Estimates, from a fitted model

Columns: ML-estimated shear wave velocity [km/s]; ML-estimated formation enthalpy [eV per atom]; ML-estimated atomic volume Ω [Å³]; ML-estimated bulk modulus [GPa]
Pd$_2$ZrCaSb$_2$, 2.3 -1.01 21.8 90
RhNi$_2$, 3.1 -0.01 11.97 210
orthorhombic VZrAs (Pnma), 3.5 -0.95 16.56 150
Dy0.02Pr0.98, 1.5 -0.06 34.5 30
Al$_2$Fe$_3$Ge$_{0.4}$Si$_{2.6}$, 4.5 -0.37 12.58 150
Na$_2$Si$_2$S$_2$Cl$_4$O$_{19}$, 2.6 -1.03 14.42 25
P6322 Nb3CdSe6, 2.2 -0.93 22.2 64
SiC$_{0.956}$O$_{0.061}$B$_{0.015}$, 7.3 -0.40 10.64 200
Fe$_{0.05}$Mn$_{0.95}$, 3.2 -0.06 12.32 130
Pd$_{0.86}$Sn$_{0.14}$C, 2.6 0.23 12.83 130
SnLu$_2$S$_5$, 2.4 -1.61 20.7 79
Gd$_2$Zn$_6$Si$_3$MoO$_{18}$, 3.0 -2.59 12.15 120
Li$_{0.6}$Ag$_{0.4}$As$_{0.94}$, 2.0 -0.34 19.32 45
YPt$_{0.01}$Rh$_{2.99}$C$_{0.444}$, 2.8 -0.59 15.18 190
Ta$_{0.15}$Ti$_{0.85}$Te$_2$, 1.8 -0.73 26.4 33
As$_{11}$Ca$_2$CdK$_{15}$Si$_3$, 2.0 -0.65 30.5 23
CdTa$_2$B, 2.8 -0.34 15.24 180
Si$_{0.9}$Sb$_{0.1}$C, 6.7 -0.23 11.11 200
Ag2Se0.84S0.16, 1.2 -0.12 20.2 63
cubic Mg$_2$Si$_{0.44}$In$_{0.0006}$Sn$_{0.55}$Bi$_{0.0094}$ (Fm$\bar{3}$m), 3.6 -0.25 23.8 47
Zr$_{0.9}$V$_{0.1}$C, 5.1 -0.99 12.81 220
ScAgSe2, 2.0 -1.24 22.1 61
LiRh2, 2.6 -0.09 14.47 150
C2/m KGdPtO3, 2.4 -2.22 15.30 100
Tl0.75Na0.25S2, 1.5 -0.32 25.0 24
Ca$_{0.96}$Sr$_{0.04}$Zn$_2$As$_2$, 2.8 -0.75 21.2 62
PtSnCe$_3$, 1.7 -0.93 28.7 59
SnCdBa, 2.0 -0.56 33.4 34
Na$_8$Zn$_{16.48}$Ag$_{1.52}$Sb$_{28}$, 1.9 -0.20 26.4 41
Zr$_{0.03}$Hf$_{1.97}$SnC, 2.8 -0.85 17.07 170
PdNbOs, 2.8 -0.31 15.36 260
Zn$_4$SiN$_4$, 3.9 -0.56 11.10 170